Machine-learning estimates, not calculations

Compound & Method & Remark & Result \\
\hline
Pnma NiSi(011) on a Fm-3m ZrC(100) substrate & surrogate r2SCAN+rVV10 & - & work per unit area to separate the interface into two free surfaces 2.7 J/m2 \\
F-43m AlAs(100) on a P-4m2 AlInAs$_2$(001) [zincblende (100)] substrate & surrogate r2SCAN+rVV10 & - & work per unit area to separate the interface into two free surfaces 1.6 J/m2 \\
P6/mmm ZrB$_2$(10-11) on a Fm-3m Ag(100) substrate & surrogate r2SCAN+rVV10 & - & work per unit area to separate the interface into two free surfaces 2.4 J/m2 \\
S-terminated Ti$_2$SC(0001) (211 MAX structure) covered by La(111) & surrogate r2SCAN+rVV10 & this method has passed no lab check, and failed one on pairs that react & reversible work per unit area to separate the interface into two free surfaces 2.9 J/m2 \\
Pm-3m YZn(100) on a R-3m TlSbTe$_2$(11-20) substrate & surrogate r2SCAN+rVV10 & this method failed a lab check: work of separation & work per unit area to separate the interface into two free surfaces 2.3 J/m2 \\
I4/mcm CoSn$_2$(110) on a P4/nmm BiOI(001) substrate & surrogate r2SCAN+rVV10 & this method failed a lab check: work of separation & work per unit area to separate the interface into two free surfaces 0.3 J/m2 \\
P6$_3$/m AcCl$_3$(10-10) on an Immm LiC(112) substrate & surrogate r2SCAN+rVV10 & - & work per unit area to separate the interface into two free surfaces 0.4 J/m2 \\
Ce(001) on SnO2(101) (rutile structure) & surrogate r2SCAN+rVV10 & this method failed a lab check: a work of adhesion's change between two substrates & reversible work per unit area to separate the interface into two free surfaces 6.2 J/m2 \\
Ce(001) on Al-ended V2AlC(0001) (211 MAX structure) & surrogate r2SCAN+rVV10 & this method has passed no lab check, and failed one on pairs that react & reversible work per unit area to separate the interface into two free surfaces 2.6 J/m2 \\
P6$_3$/mmc Ti$_2$GaN(0001) on a Pm-3m LaB$_6$(111) substrate & surrogate r2SCAN+rVV10 & - & work per unit area to separate the interface into two free surfaces 4.1 J/m2 \\
P4$_2$/nmc Nb$_4$O$_5$(100) on a Fm-3m LaH$_2$(110) substrate & surrogate r2SCAN+rVV10 & - & work per unit area to separate the interface into two free surfaces 2.5 J/m2 \\
Fd-3m TiW(100) [bcc (100)] on a P6$_3$/mmc Re(0001) substrate & surrogate r2SCAN+rVV10 & - & work per unit area to separate the interface into two free surfaces 4.9 J/m2 \\
Fddd TiSi$_2$(111) on a R-3m RbTmS$_2$(10-14) substrate & surrogate r2SCAN+rVV10 & this method failed a lab check: work of separation & work per unit area to separate the interface into two free surfaces 0.7 J/m2 \\
I4/mcm W$_2$B(101) on a P6$_3$/mmc SrIn$_2$P$_2$(0001) substrate & surrogate r2SCAN+rVV10 & this method failed a lab check: work of separation & work per unit area to separate the interface into two free surfaces 2.5 J/m2 \\
rhombohedral Bi2Te2S(0001) on orthorhombic Ag2BaSnSe4(010) & surrogate r2SCAN+rVV10 & - & work per unit area to separate the interface into two free surfaces 0.2 J/m2 \\
I4/mmm Sr$_2$TiO$_4$(001) on a P4/nmm WO$_3$(001) substrate & surrogate r2SCAN+rVV10 & - & work per unit area to separate the interface into two free surfaces 0.5 J/m2 \\
P6$_3$/mmc PtSn(10-11) on a Cmmm Ta$_5$B$_6$(010) substrate & surrogate r2SCAN+rVV10 & - & work per unit area to separate the interface into two free surfaces 3.7 J/m2 \\
Fm-3m Co$_2$FeAl(111) on a P2$_1$3 RuGe(100) substrate & surrogate r2SCAN+rVV10 & this method failed a lab check: work of separation & work per unit area to separate the interface into two free surfaces 3.7 J/m2 \\
Fm-3m K$_2$Pt(110) on a Cmc2$_1$ Ge$_2$ON$_2$(110) substrate & surrogate r2SCAN+rVV10 & - & work per unit area to separate the interface into two free surfaces 1.8 J/m2 \\
Ir(001) on WSi2(001) (molybdenum disilicide structure) & surrogate r2SCAN+rVV10 & this method has passed no lab check, and failed one on pairs that react & reversible work per unit area to separate the interface into two free surfaces 5.4 J/m2 \\
Immm RbO(001) on a R-3c PrAlO$_3$(11-20) substrate & surrogate r2SCAN+rVV10 & - & work per unit area to separate the interface into two free surfaces 0.2 J/m2 \\
Pnma Ir2Si(001) on P63/mmc Hf(10-10) & surrogate r2SCAN+rVV10 & - & work per unit area to separate the interface into two free surfaces 5 J/m2 \\
Cmcm FeAl$_6$(001) on a Pnma TcP$_3$(100) substrate & surrogate r2SCAN+rVV10 & this method failed a lab check: work of separation & work per unit area to separate the interface into two free surfaces 2.2 J/m2 \\